LuAgSn (#186) by ML-r²SCAN -> minimum principal-axis bare plasma energy ħω_p,min 1.56 eV
C$_{20}$H$_{20}$As$_{6}$O$_{8}$Zn (#2) by ML-r2SCAN+rVV10 -> density-of-states mass of conduction electrons 4.9 m_0
ZnGa$_{7}$Bi$_{7}$O$_{22}$ (#174), neutral missing bismuth atom, under bismuth-rich conditions by ML-r²SCAN -> change in net magnetisation 1.00 Bohr magnetons
Ba$_{4}$CaCuSi$_{8}$B$_{4}$O$_{28}$ (#42) by ML-r²SCAN -> magnetic energy difference ΔE = E$_{other}$ − E$_{FM}$ (lowest-energy other order) 0 meV per magnetic atom
Fe$_{2}$Ga$_{3}$Sn (#63) by ML-r²SCAN -> maximum ρλ over the transport axes 33.9 ×10⁻¹⁶ Ω m²
Mg2VNi9 (P4/mmm) by ML-r²SCAN -> ε$_{2}$^inter(2 eV) 30.9
C$_{5}$H$_{6}$O$_{4}$Se$_{3}$ (#15) by ML-r2SCAN+rVV10 -> m$_{h}$* (∥ c) 1.18 m_0
P63/mmc PdTe(10-10) on P63/mmc BaAgSb(0001) by ML-r2SCAN+rVV10 -> minimum distance across the interface d$_{min}$ 3.20 Å